Machine-learned estimates follow: all values approximate what the named method would give, and none is a calculation or measurement. Some random noise has been added.

Based on ML-predicted r2SCAN, the separation energy per unit area (after relaxation, impurity kept on the side that minimizes the energy) for the W(110)/LaScO3(100) interface after the addition of a sheet density of 1.1e15 B atoms per cm² (remark: not checked against measurements) is estimated at 1.62 J m-2.
The relaxed work of adhesion for a film of Sr(111) on Al-terminated Ti2AlC(0001) with 8.6 atoms of Zr per square nanometre at the interface (remark: this method has passed no lab check, and failed one on pairs that react), according to ML-predicted r2SCAN+rVV10, is 1.3 J m-2.
ML-predicted HSE06 puts the E_bind (neutral pair from neutral constituents, energy cost of separating the pair) for the Mo-H pair (Mo_i–H_i) in zinc-blende InP at about 1.64 eV.
Turning to a pair made of substitutional Cd and substitutional B in Ge, the ML-predicted HSE06 pair binding energy (neutral defects, energy cost of separating the pair) amounts to about 0.64 eV.
